Estimated by a model fitted to DFT

| Formula | Theory | Remark | Result |
|---|---|---|---|
| tetragonal Nb3B2 (110)/hexagonal Zr3Al3C5 (0001) stack | surrogate r²SCAN+rVV10 | - | work of separation (WoS) 3.7 J/m2 |
| hexagonal BaAg5 (11-21)/tetragonal Nb5Si3 (101) stack | surrogate r²SCAN+rVV10 | - | work of separation (WoS) 2.5 J/m2 |
| cubic V3Sb (100)/hexagonal CdS (11-20) stack | surrogate r²SCAN+rVV10 | this method failed a lab check: work of separation | work of separation (WoS) 2.2 J/m2 |
| fluorite-type PrH2 (110)/monoclinic ZrSe3 (001) stack | surrogate r²SCAN+rVV10 | this method failed a lab check: work of separation | work of separation (WoS) 1.4 J/m2 |
| fcc Ag (111)/SiO2 (100) (I-42d) stack | surrogate r²SCAN+rVV10 | this method failed a lab check: work of separation | work of separation (WoS) 1.4 J/m2 |
| pyrite-type PdAs2 (110)/cubic TiRu (110) stack | surrogate r²SCAN+rVV10 | - | work of separation (WoS) 3.2 J/m2 |
| cubic Na2S (111)/orthorhombic InS (010) stack | surrogate r²SCAN+rVV10 | - | work of separation (WoS) 0.4 J/m2 |
| film of Pd (001) on GeO2 (0001) (quartz type) | surrogate r²SCAN+rVV10 | this method failed a lab check: a work of adhesion's change between two substrates | interfacial cleavage energy 0.5 J/m2 |
| cubic CaO (100)/tetragonal Ga2AsP (001) [zincblende (100)] stack | surrogate r²SCAN+rVV10 | - | work of separation (WoS) 0.9 J/m2 |
| film of Cu (111) on fluorite-structured CdF2 (111) | surrogate r²SCAN+rVV10 | this method failed a lab check: a work of adhesion's change between two substrates | interfacial cleavage energy 0.8 J/m2 |
| rutile IrO2 (100)/CsCl-type YbIn (110) stack | surrogate r²SCAN+rVV10 | - | work of separation (WoS) 3.7 J/m2 |
| orthorhombic NiGe (001)/monoclinic Ta2O5 (110) stack | surrogate r²SCAN+rVV10 | this method failed a lab check: work of separation | work of separation (WoS) 1.2 J/m2 |